Pd₄Au₄In (105) surface (I4/mmm) by ML-DFT (r2SCAN) => WF 4.94 eV
Ga12CuB5 (Immm) by ML-DFT (r2SCAN) => plasma frequency 4.66 eV
MgB₆O₁₀ (P-3) by ML-DFT (r2SCAN) => hole effective mass m_h* 5.8 m_0
C8H9BrOS (P-1), (110) surface, from the bulk band edges by ML-DFT (r2SCAN) => ionization potential 5.64 eV
Sr₂NpO₄ (P2₁/c) by ML-hybrid DFT (HSE06) => predicted energy band gap 3.15 eV
amorphous As₁₅Se₅₅Te₃₀ by ML-r²SCAN+rVV10 (remark: a learned potential made the glass) => dens. 4.86 g/cm³
Hf₄CuSi₄/ZnSe(001) by ML-DFT (r2SCAN) => interface energy E_int 0.32 J/m²
La2WO6 (Pmn21), interstitial H by ML-r²SCAN with HSE06 band edges (remark: further charges may be stable) => ε(+/0) − E_v 3.51 eV
InAs0.9375P0.0625/Al0.625Ga0.375As0.8125P0.1875 on GaAs(110) by ML-HSE06 + spin-orbit coupling (remark: this method failed a lab check) => band offset VBM(InAs₀.₉₃₇₅P₀.₀₆₂₅) − VBM(Al₀.₆₂₅Ga₀.₃₇₅As₀.₈₁₂₅P₀.₁₈₇₅) 0.79 eV
HfIr3 on BP(001) by ML-DFT (r2SCAN) => interface energy E_int 1.39 J/m²
interface of Ba₀.₅Ca₀.₅Hf₀.₂₅Sn₀.₇₅O₃ with SrZrO₃, (001) orientation, at the in-plane lattice constant of BiYO₃ by an ML model of a dielectric-dependent hybrid + spin-orbit coupling (remark: this method failed a lab check) => band offset VBM(Ba₀.₅Ca₀.₅Hf₀.₂₅Sn₀.₇₅O₃) − VBM(SrZrO₃) -0.10 eV
amorphous Ga₁₅Ge₁₀Sb₂₀Se₅₅ by ML-hybrid DFT (HSE06) (remark: a learned potential made the glass) => predicted band gap excluding tail states 1.98 eV